{"compound": "H15C6N8Cl16O12", "space_group": "P-1", "method": "ML-r²SCAN+rVV10", "effective mass of electrons [m0]": 16.6}
{"compound": "MnIn3Rh2F12", "space_group": "#8", "method": "ML-r²SCAN+U", "effective mass of electrons [m0]": 2.58}
{"compound": "Ca5Au2O8", "space_group": "#139", "method": "ML-DFT (r2SCAN)", "effective mass of electrons [m0]": 0.61}
{"compound": "AgPbSi2O7", "space_group": "#5", "method": "ML-DFT (r2SCAN)", "effective mass of electrons [m0]": 5.7}
{"compound": "Ca2InRhF8", "space_group": "#10", "method": "ML-DFT (r2SCAN)", "effective mass of electrons [m0]": 2.30}
{"compound": "Rb3Lu2UTe6", "space_group": "#12", "method": "ML-r²SCAN+rVV10", "effective mass of electrons [m0]": 0.50}
{"compound": "HoOBr", "space_group": "#129", "method": "ML-r²SCAN+U", "effective mass of electrons [m0]": 0.79}
{"compound": "Cs2Li2CeO4", "space_group": "#12", "method": "ML-DFT (r2SCAN)", "effective mass of electrons [m0]": 35}
{"compound": "Cd2SnSiP4", "space_group": "#82", "method": "ML-r²SCAN, without spin-orbit coupling, over all directions", "effective mass of electrons [m0]": 0.158}
{"compound": "Ca5SnGe3O13", "space_group": "#197", "method": "ML-DFT (r2SCAN)", "effective mass of electrons [m0]": 0.44}
{"compound": "Fr2ZnSnS4", "space_group": "#121", "method": "ML-r²SCAN+rVV10", "effective mass of electrons [m0]": 0.37}
{"compound": "B10H13I5OS", "space_group": "C2", "method": "ML-r²SCAN+rVV10", "effective mass of electrons [m0]": 2.62}
{"compound": "Cs2In4Pb3Se9S", "space_group": "#19", "method": "ML-r²SCAN+rVV10", "effective mass of electrons [m0]": 0.57}
{"compound": "Y3Mg4ScIn4S12", "space_group": "#2", "method": "ML-DFT (r2SCAN)", "effective mass of electrons [m0]": 0.90}
{"compound": "CsSrCl3", "space_group": "#221", "method": "ML-r²SCAN+rVV10", "effective mass of electrons [m0]": 0.39}
{"compound": "C13H18N4O2", "space_group": "#2", "method": "ML-r²SCAN+rVV10", "effective mass of electrons [m0]": 6.9}
{"compound": "Ca3H5Br", "space_group": "#63", "method": "ML-DFT (r2SCAN)", "effective mass of electrons [m0]": 0.78}
{"compound": "Lu2GeBr2", "space_group": "#166", "method": "ML-r²SCAN+rVV10", "effective mass of electrons [m0]": 0.36}
{"compound": "SrTa2Sc4O12", "space_group": "#139", "method": "ML-DFT (r2SCAN)", "effective mass of electrons [m0]": 1.15}
{"compound": "FrInGe2Cl8", "space_group": "#147", "method": "ML-r²SCAN+U+rVV10", "effective mass of electrons [m0]": 0.87}
{"compound": "LiScBHC4N8", "space_group": "#160", "method": "ML-DFT (r2SCAN)", "effective mass of electrons [m0]": 2.22}
{"compound": "Ta2CoBiO8", "space_group": "#21", "method": "ML-DFT (r2SCAN)", "effective mass of electrons [m0]": 10.4}
{"compound": "HgV2O2F8", "space_group": "#2", "method": "ML-r²SCAN+rVV10", "effective mass of electrons [m0]": 8.8}
{"compound": "Cs2SrNb2O7", "space_group": "#42", "method": "ML-r²SCAN, without spin-orbit coupling, over all directions", "effective mass of electrons [m0]": 0.71}
{"compound": "C10H9CuN2O8", "space_group": "P-1", "method": "ML-r²SCAN+rVV10", "effective mass of electrons [m0]": 12.3}
{"compound": "Pb3ThO8", "space_group": "#221", "method": "ML-DFT (r2SCAN)", "effective mass of electrons [m0]": 0.245}
{"compound": "GaMoF6", "space_group": "#148", "method": "ML-r²SCAN+U", "effective mass of electrons [m0]": 1.33}
{"compound": "CaLaCuSeS2", "space_group": "Cmcm", "method": "ML-DFT (r2SCAN)", "effective mass of electrons [m0]": 0.90}
{"compound": "Sr3MoO6", "space_group": "R-3", "method": "ML-DFT (r2SCAN)", "effective mass of electrons [m0]": 2.13}
{"compound": "Li2CdSnBr6", "space_group": "#146", "method": "ML-r²SCAN+rVV10", "effective mass of electrons [m0]": 0.78}
{"compound": "CaZnW2O8", "space_group": "#2", "method": "ML-r²SCAN+U", "effective mass of electrons [m0]": 3.7}
{"compound": "Na2Sc2Sb4Te4S9", "space_group": "#64", "method": "ML-DFT (r2SCAN)", "effective mass of electrons [m0]": 0.44}